Properties predicted by machine learning for materials that may not exist.

Within ML-r2SCAN+rVV10, Sc12Ir3Br16 (P-1) is found to have a predicted band gap of 0.0 eV.
Within ML-r2SCAN+rVV10, CaZrO₃ (100) deposited on WSe₂ (0001) (remark: this method failed a lab check) is found to have a work of separation of 0.4 J/m².